Machine-learning estimates, not calculations

According to surrogate r2SCAN+rVV10, ThIr<sub>5</sub>(10-10) (P6/mmm)/NiSi(011) (Pnma) has a work of separation of 4.5 J/m².

According to surrogate r2SCAN+rVV10, Sn(101) (I4<sub>1</sub>/amd)/InAs(110) (F-43m) (remark: this method failed a lab check: work of separation) has a work of separation of 0.8 J/m².

According to surrogate r2SCAN+rVV10, Ti<sub>6</sub>O(10-10) (P-31c)/Nb<sub>5</sub>N<sub>6</sub>(0001) (P6<sub>3</sub>/mcm) has a work of separation of 5.2 J/m².

At the surrogate r2SCAN+rVV10 level, WB<sub>2</sub>(10-12) (P6<sub>3</sub>/mmc)/TbHg(110) (Pm-3m) shows a work of separation of 2.8 J/m².

At the surrogate r2SCAN+rVV10 level, CdS(110) (F-43m)/CsBr(110) (Pm-3m) shows a work of separation of 0.5 J/m².

According to surrogate r2SCAN+rVV10, Im-3m Ta(110) on Cmcm NiB(111) has a work of separation of 5.1 J/m².

At the surrogate r2SCAN+rVV10 level, BeTe(110) (F-43m)/SrTiO<sub>3</sub>(100) (Pm-3m) shows a work of separation of 0.7 J/m².

At the surrogate r2SCAN+rVV10 level, Cmcm Fe3Al2Si4(021) on F-43m AlP(110) (remark: this method failed a lab check: work of separation) shows a work of separation of 1.7 J/m².

At the surrogate r2SCAN+rVV10 level, Hf<sub>5</sub>Al<sub>3</sub>N(10-10) (P6<sub>3</sub>/mcm)/InGaO<sub>3</sub>(0001) (P6<sub>3</sub>/mmc) (remark: this method failed a lab check: work of separation) shows a work of separation of 2.9 J/m².

According to surrogate r2SCAN+rVV10, NdMg<sub>2</sub>(111) (Fd-3m)/FeAs<sub>2</sub>(001) (Pnnm) (remark: this method failed a lab check: work of separation) has a work of separation of 3 J/m².

According to surrogate r2SCAN+rVV10, P6/mmm VB2(10-12) on R3m InSe(0001) (remark: this method failed a lab check: work of separation) has a work of separation of 1.1 J/m².

According to surrogate r2SCAN+rVV10, I4/mcm Ta2Ni(110) on Im-3m Li(110) has a work of separation of 2.3 J/m².

According to surrogate r2SCAN+rVV10, MnGa(001) (P4/mmm)/TaS<sub>2</sub>(0001) (P6<sub>3</sub>/mmc) has a work of separation of 2.4 J/m².

At the surrogate r2SCAN+rVV10 level, a Ce(001) coating on LaPO<sub>4</sub>(010) (monazite type) (remark: this method failed a lab check: a work of adhesion's change between two substrates) shows a work of separation of 0.9 J/m².

According to surrogate r2SCAN+rVV10, a Cu(001) coating on HfO<sub>2</sub>(001) (baddeleyite structure) (remark: this method failed a lab check: a work of adhesion's change between two substrates) has a work of separation of 1.3 J/m².

According to surrogate r2SCAN+rVV10, Pa-3 CuS2(100) on Fm-3m CsH(100) (remark: this method failed a lab check: work of separation) has a work of separation of 0.4 J/m².